# Learned estimates of DFT results for real and hypothetical materials

YHfGa6 (space group No. 123) | ML-r²SCAN | lowest plasmon: 15 eV
Zr36Nb9Ga5Pt2 (space group No. 44) | ML-r²SCAN | lowest plasmon: 17 eV
SrCoSn2 (space group No. 63) | ML-r²SCAN | lowest plasmon: 13 eV
Sr2Gd6Ge3 (space group No. 189) | ML-r²SCAN | lowest plasmon: 12 eV
TaNbMn4 (space group Cmmm) | ML-r²SCAN | lowest plasmon: 16 eV
Ag4InGeMg2 (space group No. 69) | ML-r²SCAN | lowest plasmon: 11 eV
Mo4BiC2Sb (space group No. 187) | ML-r²SCAN | lowest plasmon: 20 eV
In7Si2 (space group P-3m1) | ML-r²SCAN | lowest plasmon: 12 eV
ScPdCuSi (space group No. 44) | ML-r²SCAN | lowest plasmon: 15 eV
ScHfPt4Al2 (space group No. 187) | ML-r²SCAN | lowest plasmon: 14 eV
YScGa (space group No. 62) | ML-r²SCAN | lowest plasmon: 14 eV
CuNi4Ga (space group No. 140) | ML-r²SCAN | lowest plasmon: 14 eV